Machine-learning estimates, not calculations

compound	theory	remark	result
Er(0001) on top of ZrSi2(001)	estimated r²SCAN+rVV10	-	ideal work of separation (W_sep) 3.04 J m⁻²
Pm-3m FeNi3(110) on Fm-3m Ir(111)	estimated r²SCAN+rVV10	-	ideal work of separation (W_sep) 4.61 J m⁻²
VB(010) on top of AlGaN2(010) [wurtzite (10-10)]	estimated r²SCAN+rVV10	this method failed a lab check: work of separation	ideal work of separation (W_sep) 2.86 J m⁻²
YGa2(10-11) on top of SnS(100)	estimated r²SCAN+rVV10	this method failed a lab check: work of separation	ideal work of separation (W_sep) 0.79 J m⁻²
Ta2C(0001) on top of HoTl(111)	estimated r²SCAN+rVV10	-	ideal work of separation (W_sep) 3.19 J m⁻²
R-3m SrSn2As2(0001) on I222 Ag2BaSnSe4(010)	estimated r²SCAN+rVV10	this method failed a lab check: work of separation	ideal work of separation (W_sep) 0.38 J m⁻²
Ga(010)/Nb-ended NbB2(0001) stack	estimated r²SCAN+rVV10	this method has passed no lab check, and failed one on pairs that react	separation work 3.87 J m⁻²
VRh3(110) on top of hexagonal C(0001)	estimated r²SCAN+rVV10	-	ideal work of separation (W_sep) 1.17 J m⁻²